Predictions of a model fitted to DFT.

compound & space group & theory & C_abs/V of a small sphere in water (700–1350 nm) [μm²/μm³] \\
\hline
NbBaPdAg & P4mm & ML-r²SCAN & 6.36 \\